Estimates, from a fitted model

Columns: ML-estimated band gap [eV]; ML-estimated temperature of fusion [K]; ML-estimated static dielectric constant; ML-estimated mean atomic volume [Å³]; ML-estimated Debye temperature θ_D [kelvin]
Ho0.03Gd1.97O3 is 5.4, 2500, 14, 15.8, 370
SeCdV is 0.9, 1500, 15, 19.7, 240
yttrium zirconate (Y2Zr2O7) is 4.8, 2500, 33, 13.1, 580
RbBaFe5Se9 is 0.46, 1200, 15, 25, 190
OYGe4N7 is 3.4, 1700, 11, 13.1, 500
trigonal Ce2O2S0.9Se0.1 (P-3m1, No. 164) is 2.4, 2400, 17, 19.1, 340
KCu0.08Zn1.92BBr2O3 is 5.5, 1000, 4.8, 22, 210
SrBi2Se6 is 0.64, 1000, 33, 28, 160